## Pnma SrHfO3(001) on Fd-3m Si(110), fit 2
ML-r2SCAN+rVV10 with HSE06 band edges results
Ev(SrHfO₃) - Ev(Si): -4.08 eV

## P63/mmc MoSe2(0001) on F-43m GeC(110)
ML-r2SCAN+rVV10 with HSE06 band edges results
Ev(MoSe₂) - Ev(GeC): 0.64 eV

## cubic AlP (100)/tetragonal K₂MgH₄ (001), fit 2
ML-r2SCAN+rVV10 with HSE06 band edges results
Ev(AlP) - Ev(K₂MgH₄): 1.57 eV

## t-ZrO₂ (001)/cubic MgSe (100), fit 2
ML-r2SCAN+rVV10 with HSE06 band edges results
Ev(ZrO₂) - Ev(MgSe): -3.31 eV

## I-42d ZnGeAs2(110) on I-42m Cu2CdSiTe4(001)
ML-r2SCAN+rVV10 with HSE06 band edges results
Ev(ZnGeAs₂) - Ev(Cu₂CdSiTe₄): -0.20 eV

## cubic SrF₂ (111)/rhombohedral Al₂O₃ (112̄3)
ML-r2SCAN+rVV10 with HSE06 band edges results
Ev(SrF₂) - Ev(Al₂O₃): -2.38 eV

## hexagonal LaSeF (101̄4)/cubic Si (110)
ML-r2SCAN+rVV10 with HSE06 band edges results
Ev(LaSeF) - Ev(Si): -1.66 eV

## Pm-3m KZnF3(110) on Fd-3m Ge(100), fit 2
ML-r2SCAN+rVV10 with HSE06 band edges results
Ev(KZnF₃) - Ev(Ge): -4.82 eV

## trigonal CaZn₂P₂ (0001)/orthorhombic Sc₂Se₃ (001)
ML-r2SCAN+rVV10 with HSE06 band edges results
Ev(CaZn₂P₂) - Ev(Sc₂Se₃): 0.56 eV

## orthorhombic CaBr₂ (010)/cubic BaZrO₃ (100)
ML-r2SCAN+rVV10 with HSE06 band edges results
Ev(CaBr₂) - Ev(BaZrO₃): 0.42 eV

## cubic Ar (111)/tetragonal Ba₂ZnN₂ (001), fit 3
ML-r2SCAN+rVV10 with HSE06 band edges results
Ev(Ar) - Ev(Ba₂ZnN₂): -7.25 eV

## orthorhombic SrH₂ (100)/tetragonal Nd₂O₂Te (101)
ML-r2SCAN+rVV10 with HSE06 band edges results
remark: 4f levels left out
Ev(SrH₂) - Ev(Nd₂O₂Te): -1.26 eV

## trigonal Si₃N₄ (101̄0)/orthorhombic PdP₂O₆ (210)
ML-r2SCAN+rVV10 with HSE06 band edges results
Ev(Si₃N₄) - Ev(PdP₂O₆): 0.36 eV

## chalcopyrite AgAlTe₂ (101)/trigonal Ge₂As₂Te₅ (0001)
ML-r2SCAN+rVV10 with HSE06 band edges results
Ev(AgAlTe₂) - Ev(Ge₂As₂Te₅): -0.35 eV

## anticotunnite Cs₂S (001)/cubic GeTe (100)
ML-r2SCAN+rVV10 with HSE06 band edges results
Ev(Cs₂S) - Ev(GeTe): -1.03 eV

## trigonal CaMg₂Sb₂ (0001)/cubic TiPtGe (110)
ML-r2SCAN+rVV10 with HSE06 band edges results
Ev(CaMg₂Sb₂) - Ev(TiPtGe): -0.20 eV